We used a machine-learned model to estimate what the named method would give for every value below; these are not calculations or measurements. Some random noise has been added.

The ML-estimated HSE06 hybrid DFT E_b for neutral defects (isolated defects minus complex) for Mn on In's site next to interstitial Zn in zinc-blende InP (F-43m) is 0.8 eV.
Our ML-estimated HSE06 hybrid DFT estimate of the pair binding energy (isolated defects minus complex) for neutral defects for Ni_{Ge}-Zr_{Ge} in diamond-cubic Ge (Fd-3m) is 1.5 eV.
What does ML-estimated r2SCAN meta-GGA give for the work of adhesion (energy per area to part the interface into relaxed surfaces, leaving the impurity where the energy is lower) of the Sn(100)/Ti-ended Ti2GaC(0001) interface after the addition of 7.2e14 Cl atoms per square centimetre (remark: not checked against measurements)? 0.2 J/m^2.
For the association energy (isolated defects minus complex) for neutral pair from neutral constituents for interstitial Ag next to interstitial Ti in rhombohedral LaAlO3 (R-3c), the ML-estimated HSE06 hybrid DFT value is 0.4 eV.
For the Pd(001)-on-bixbyite-structured In2O3(110) interface carrying C at 5.5 atoms per nm² (remark: this method failed a lab check: a work of adhesion's change between two substrates), the relaxed work of separation (impurity left on the energetically preferred surface) expected from ML-estimated r2SCAN+rVV10 is 1.63 J/m^2.
The ML-estimated HSE06 hybrid DFT result for the binding energy (positive if they attract) (between neutral defects) of a Cr–F defect pair (Cr_{Si}–F_{i}) in zinc blende Si0.5Ge0.5 (an ordered alloy) is 1.3 eV.
The short answer is that the ML-estimated HSE06 hybrid DFT binding energy (positive if they attract) (between neutral defects) for a Sb–C defect pair (Sb_La–Cᵢ) in hexagonal lanthanum(III) oxide (P-3m1, no. 164) is 4.1 eV.
For the Pd-Hf pair (Pd$_{\mathrm{Si}}$–Hf$_{\mathrm{i}}$) in diamond cubic Si, ML-estimated HSE06 hybrid DFT gives the complex binding energy (> 0 is attractive) for neutral defects as 2.4 eV.
Question: For interstitial Nb next to interstitial Ni in zinc-blende GaSb (F-43m), what is the pairing energy (neutral defects, positive = bound) in ML-estimated HSE06 hybrid DFT? Answer: 1.4 eV.
Checked the ML-estimated HSE06 hybrid DFT E_b (positive if bound) for neutral defects for the Al_Si–Alᵢ center in zinc-blende Si₀.₅Ge₀.₅ (an ordered alloy) and got about 1.9 eV.
Checked the ML-estimated r2SCAN meta-GGA work of separation after relaxation for the Ag(001)/polar orthorhombic hafnia-structured ZrO2(100) stack with an amount of S equivalent to 1.08 ML between the layers (remark: not checked against measurements) and got 0.0 J/m^2.
We consider interstitial O held at the Zn4V complex in diamond-cubic Ge (Fd-3m), for which the ML-estimated HSE06 hybrid DFT trap binding energy (last interstitial only, all species neutral, positive if trapped) is about 3.11 eV.
For the pair binding energy (positive if bound) for neutral defects for a Ti-site vacancy complexed with Ru at an interstitial site in rutile (titania), the ML-estimated HSE06 hybrid DFT value is 7.5 eV.
